Crystal, Space group, Theory, Reflectance below the gap
YAg16Ga7B8S32, I-4, ML-HSE06 hybrid DFT, 0.180
Ba5VN5, Pbcm, ML-r2SCAN meta-GGA, 0.191
BaLi2RuF8, P2/m, ML-HSE06 hybrid DFT, 0.0448
Er(SO4)(OH), Cc, ML-r2SCAN meta-GGA, 0.0669
SrTiN2, P4/nmm, ML-HSE06 hybrid DFT, 0.189
AgAlP2S6, C2, ML-r²SCAN and r²SCAN+rVV10, 0.179
antifluorite sodium telluride, -, ML-r2SCAN meta-GGA, 0.106
MgZnCo2F10, C2/c, ML-HSE06 hybrid DFT, 0.0487
Ca10(TaO4)6Se, P-3, ML-HSE06 hybrid DFT, 0.105
Bi3ScSe6, R-3, ML-r²SCAN and r²SCAN+rVV10, 0.301
CaSnTeO6, P312, ML-HSE06 hybrid DFT, 0.081
Mg2Sc3Ta3O14, Cc, ML-HSE06 hybrid DFT, 0.115
Ba3Ni2O5, P4/nmm, ML-r²SCAN+U and HSE06, 0.127
In2FeAsSe3, Cm, ML-HSE06 hybrid DFT, 0.237
MgMnSi2O6, C2/c, ML-r²SCAN+U and HSE06, 0.0633
CuGd2IrO6, P2_1/c, ML-r²SCAN and HSE06, 0.177
BaSi(BO3)2, P-1, ML-HSE06 hybrid DFT, 0.0614
Y2Te2Se, R-3m, ML-HSE06 hybrid DFT, 0.206
Cd4Te2SeO, I-42m, ML-HSE06 hybrid DFT, 0.200
SrNi2P2O8, I4_1cd, ML-HSE06 hybrid DFT, 0.074
K2PtSe2, Immm, ML-HSE06 hybrid DFT, 0.154
ordered Ba0.5Ca0.5S, I4_1/amd, ML-r2SCAN meta-GGA, 0.130
NaS2O7, P-1, ML-r²SCAN and HSE06, 0.0373
ordered Ca0.8Sr0.2S, C2/m, ML-r2SCAN meta-GGA, 0.130